Machine-learning estimates, not calculations

formula, symmetry, case, method, migration barrier [eV]
molybdenum, -, molybdenum-vacancy-assisted migration of molybdenum-site antimony, ML-estimated DFT (r2SCAN), 1.66
ordered Hf₀.₅Zr₀.₅O₂, Pc, "migration of the copper interstitial, ordered ferroelectric, neutral", ML-estimated DFT (r2SCAN), 1.21
indium(III) oxide, Ia3̄, "oxygen-vacancy-assisted migration of oxygen-site tellurium, bixbyite, neutral", ML-predicted DFT (r2SCAN), 3.14
copper(I) oxide, Pn3̄m, "migration of the nitrogen interstitial, cuprite, +3 charge state", ML-estimated hybrid DFT (HSE06), 0.85